Estimated by a model fitted to DFT

ML-r2SCAN+rVV10 predicts that a film of cubic CoSi (100) on cubic Pd3Sn (110) has a work of separation of 3.15 J/m².
ML-r2SCAN+rVV10 gives a film of orthorhombic CaTi2O4 (001) on orthorhombic Pd7Se4 (010) a work of separation of 2.31 J/m².
ML-r2SCAN+rVV10 gives I4/mcm KInTe2(100) on R-3m RbLaS2(0001) a work of separation of 0.21 J/m².
ML-r2SCAN+rVV10 gives a film of hexagonal C (0001) on cubic CoSi (111) a work of separation of 0.65 J/m².
ML-r2SCAN+rVV10 gives P63/mmc Ti3Al(0001) on F-43m BP(111)B (remark: this method failed a lab check: work of separation) a work of separation of 2.76 J/m².
ML-r2SCAN+rVV10 gives Ba (110) on top of ZrN (110) (remark: this method has passed no lab check, and failed one on pairs that react) a work of separation of 2.04 J/m².
ML-r2SCAN+rVV10 predicts that a film of L10 MnPt (110) on hexagonal MoN (10-11) has a work of separation of 3.08 J/m².
ML-r2SCAN+rVV10 predicts that a film of B2 VTc (111) on cubic Rb2O (111) (remark: this method failed a lab check: work of separation) has a work of separation of 0.58 J/m².
ML-r2SCAN+rVV10 gives a film of cubic SrTe (100) on tetragonal Ca4Sb2O (001) a work of separation of 0.9 J/m².
ML-r2SCAN+rVV10 predicts that P63/mmc Re(10-10) on Fm-3m LaTe(100) has a work of separation of 2.54 J/m².
ML-r2SCAN+rVV10 predicts that a film of anti-PbCl2-type Cs2S (100) on cubic GaP (100) has a work of separation of 0.76 J/m².
ML-r2SCAN+rVV10 predicts that C2/m NbTe2(20-1) on R-3m RbPrSe2(10-14) (remark: this method failed a lab check: work of separation) has a work of separation of 0.39 J/m².